Estimates for ideal, clean interfaces

Compound; Theory; Remark; Result
ZnAs(010) [Pbca]/KMgF3(110) [Pm-3m] stack; surrogate r2SCAN+rVV10; -; separation work 0.4 J m⁻²
AgInSe2(110) [I-42d]/MgI2(0001) [P-3m1] stack; surrogate r2SCAN+rVV10; -; separation work 0.2 J m⁻²
Pm-3m Pd3Sn(100) on Fd-3m ZnRh2O4(100); surrogate r2SCAN+rVV10; this method failed a lab check: work of separation; separation work 2 J m⁻²
TaRu(110) [P4/mmm]/NiGe(011) [Pnma] stack; surrogate r2SCAN+rVV10; -; separation work 3.7 J m⁻²
TaGe2(0001) [P6222]/Ga(100) [Cmce] stack; surrogate r2SCAN+rVV10; -; separation work 2 J m⁻²
Imma Zn2SnO4(010) [spinel (110)] on P-4m2 AlInAs2(100) [zincblende (110)]; surrogate r2SCAN+rVV10; -; separation work 2.4 J m⁻²
SnSb2Te4(0001) [R-3m]/YOF(0001) [R-3m] stack; surrogate r2SCAN+rVV10; -; separation work 0.2 J m⁻²
V5Si3(110) [I4/mcm]/Ta(111) [Im-3m] stack; surrogate r2SCAN+rVV10; -; separation work 4.8 J m⁻²
ZrGeTe4(010) [Cmc21]/CuInS2(110) [I-42d] stack; surrogate r2SCAN+rVV10; -; separation work 0.3 J m⁻²
R-3m Bi4Se3(0001) on Pm-3n W(100); surrogate r2SCAN+rVV10; -; separation work 2.5 J m⁻²
Rb2SnCl6(110) [Fm-3m]/Ge(110) [Fd-3m] stack; surrogate r2SCAN+rVV10; -; separation work 0.8 J m⁻²
Na2Se(110) [Fm-3m]/BaTiSi3O9(0001) [P-6c2] stack; surrogate r2SCAN+rVV10; -; separation work 0.9 J m⁻²
K(110) [Im-3m]/NiSi3P4(102) [I-42m] stack; surrogate r2SCAN+rVV10; this method failed a lab check: work of separation; separation work 1.2 J m⁻²
Co(111) [Fm-3m]/Ru(10-10) [P63/mmc] stack; surrogate r2SCAN+rVV10; -; separation work 4.6 J m⁻²
Hf5Ge3(0001) [P63/mcm]/Pt2Si(101) [I4/mmm] stack; surrogate r2SCAN+rVV10; -; separation work 3.6 J m⁻²
InSb(110) [F-43m]/IrSb3(110) [Im-3] stack; surrogate r2SCAN+rVV10; -; separation work 1.3 J m⁻²
Ac(111) [Fm-3m]/Mn2Au(001) [I4/mmm] stack; surrogate r2SCAN+rVV10; -; separation work 2.4 J m⁻²
YSi(010) [Cmcm]/TiB2(10-12) [P6/mmm] stack; surrogate r2SCAN+rVV10; -; separation work 2.4 J m⁻²
Po(100) [Pm-3m]/Be(0001) [P63/mmc] stack; surrogate r2SCAN+rVV10; -; separation work 0.8 J m⁻²
Fd-3m Ti2C(111) on Pnma PtSi(100); surrogate r2SCAN+rVV10; -; separation work 4.6 J m⁻²
Ir3Si(001) [I4/mcm]/NbSe3(001) [P21/m] stack; surrogate r2SCAN+rVV10; -; separation work 2 J m⁻²
PtSb(10-10) [P63/mmc]/La2O2S(0001) [P-3m1] stack; surrogate r2SCAN+rVV10; this method failed a lab check: work of separation; separation work 0.5 J m⁻²
Si-terminated W5Si3(110) covered by Tl(0001); surrogate r2SCAN+rVV10; this method has passed no lab check, and failed one on pairs that react; ideal work of separation (W_sep) 1.2 J m⁻²
TaN(11-20) [P-6m2]/CuGaTe2(103) [I-42d] stack; surrogate r2SCAN+rVV10; this method failed a lab check: work of separation; separation work 1.9 J m⁻²
BaNbO3(110) [Pm-3m]/LaSn3(110) [Pm-3m] stack; surrogate r2SCAN+rVV10; -; separation work 1 J m⁻²
BaHCl(101) [P4/nmm]/OsAl2(110) [I4/mmm] stack; surrogate r2SCAN+rVV10; -; separation work 1.3 J m⁻²
Im-3m Fe(110) on Fm-3m Rb2SnCl6(110); surrogate r2SCAN+rVV10; this method failed a lab check: work of separation; separation work 1 J m⁻²
Ta2Se3(10-1) [P21/m]/ZnTe(110) [F-43m] stack; surrogate r2SCAN+rVV10; this method failed a lab check: work of separation; separation work 0.2 J m⁻²
Ba3SiO5(001) [I4/mcm]/Ca2Ta2O7(100) [Fd-3m] stack; surrogate r2SCAN+rVV10; -; separation work 2 J m⁻²
AlGaN2(010) [Pmc21] [wurtzite (10-10)]/K2SnCl6(100) [Fm-3m] stack; surrogate r2SCAN+rVV10; -; separation work 0.4 J m⁻²
PrMg(110) [Pm-3m]/CaCN2(11-20) [R-3m] stack; surrogate r2SCAN+rVV10; this method failed a lab check: work of separation; separation work 0.9 J m⁻²
NiMnSb(100) [F-43m]/K3As(0001) [P63/mmc] stack; surrogate r2SCAN+rVV10; this method failed a lab check: work of separation; separation work 1 J m⁻²